{"compound": "Na5AuO3(31-2) surface", "space_group": "#12", "method": "ML-r²SCAN", "surface energy σ [J m⁻²]": 0.48}
{"compound": "Cu2CdGeSe3S", "space_group": "#8", "system": "Li_Cd, optimal growth conditions for forming the defect", "method": "ML-r²SCAN with HSE06 band edges", "remark": "further charges may be stable", "defect formation enthalpy with the Fermi energy at midgap [eV]": 0.17}
{"compound": "LiCuAl2N4", "space_group": "#187", "system": "Va_N", "method": "ML-r²SCAN with HSE06 band edges", "remark": "further charges may be stable", "(+1/0) charge transition level above the VBM [eV]": 1.43}
{"compound": "LiZnSiO3(OH)", "space_group": "#4", "system": "temperature: 300", "method": "ML-r²SCAN+rVV10", "average LTC at room temperature excluding isotope scattering, from r2SCAN Boltzmann transport calculations [W/(m K)]": 5.5}
{"compound": "DyInAgI4Br3", "space_group": "C2/m", "method": "ML-HSE06", "remark": "4f levels left out", "estimated band gap E_g [eV]": 2.35}
{"compound": "I4/mmm indium(101) contact on C2/m alumina(100)", "method": "ML-r²SCAN+rVV10 with HSE06 band edges", "remark": "this method failed a lab check", "Schottky barrier to the conduction band [eV]": 2.29}
{"compound": "silicon boron oxynitride glass (B/(Si+B) = 0.49, N/(N+O) = 0.5)", "method": "ML-r²SCAN with HSE06's shift", "remark": "a learned potential made the glass; this method failed a lab check", "estimated optical band gap (Tauc) [eV]": 4.96}
{"compound": "LaPd2", "space_group": "#189", "system": "Pd and La on each other's sites, charge: 0", "method": "ML-r²SCAN", "energy cost of swapping two nearby atoms [eV]": 3.13}